Throughout this document, values are a machine-learned model's estimates of what the named functional would produce, not calculations or measurements. Some random noise has been added.

In surrogate HSE06, the neutral-interstitial binding energy associated with the complex formed when interstitial Zr joins a single Sn4V defect in diamond cubic Si (Fd-3m) is 1.4 eV.
Result for the F_i defect bound to a vacancy with two In on neighbouring lattice sites in silicon (remark: all defects neutral), surrogate HSE06 level, binding energy of the added interstitial: about 2.5 eV.
If you need the trap binding energy (last interstitial only, all species neutral, positive if trapped) for Al at an interstitial site bound to a monovacancy with two Sn substituted in its first shell in α-germanium, surrogate HSE06 gives about 4.2 eV.
The predicted cluster binding energy (isolated neutral vacancy and dopants minus the neutral cluster) for a complex of one vacancy and two Te and one In on adjoining lattice sites in Si, using surrogate HSE06, is about 7.2 eV.
Density functional theory with surrogate HSE06 puts the pair binding energy (neutral pair from neutral constituents, > 0 is attractive) for a substitutional iron dopant next to a substitutional niobium dopant in germanium at 2.60 eV.
Result for the complex formed by S substituting for Si and Ba substituting for Si (SSi–BaSi) in zinc-blende Si0.5Ge0.5 (ordered alloy phase), surrogate HSE06 level, E_bind (> 0 is attractive) for neutral pair from neutral constituents: 1.4 eV.
What does surrogate HSE06 give for the total binding energy of the vacancy-dopant cluster TeBe2V in Ge (germanium) (remark: all defects neutral)? 3.99 eV.
Using surrogate HSE06, we find that the interstitial binding energy (relative to the existing neutral cluster and a distant neutral interstitial, positive if bound) for diamond cubic Si (Fd-3m) containing an interstitial Pt atom attached to the dopant-decorated vacancy B3V is about 4.6 eV.
Based on surrogate HSE06, the attachment energy (one extra neutral interstitial joining a neutral cluster, positive if bound) for the Au interstitial attached to a cluster of three Sn substituted next to a vacancy in silicon is estimated at about 3.5 eV.
The surrogate HSE06 data give the interstitial trapping energy for an extra Au atom between lattice sites attached to a vacancy whose nearest neighbours include one Ge in diamond cubic Si (Fd-3m) (remark: all defects neutral) as 5.7 eV.
The surrogate HSE06 value of the incremental binding energy (separate cluster and interstitial minus the combined complex, all neutral) for one Cr atom in an interstitial position attached to a cluster of one Mg substituted next to a vacancy in Ge (germanium) is 2.3 eV.
In surrogate HSE06, the binding energy (positive if they attract) (between neutral defects) associated with the Fe–Sc complex (Feᵢ–Scᵢ) in zinc-blende SiGe (an ordered alloy) is 1.2 eV.
Modelling a Cu dopant on a Si site paired with a vanadium dopant on a Si site in zinc-blende SiGe (an ordered alloy) with surrogate HSE06, one finds that the binding energy of the complex for neutral pair from neutral constituents (energy cost of separating the pair) is about 0.9 eV.
For the total cluster binding energy for a single AlGa2V defect in germanium (Ge) (remark: all defects neutral), the surrogate HSE06 value is about 1.9 eV.
The value we adopt for the surrogate HSE06 binding energy Eb for neutral pair from neutral constituents (energy released on pairing) of S on Ge's site next to interstitial Na in zinc-blende SiGe (F-43m, an ordered alloy) is 0.7 eV.
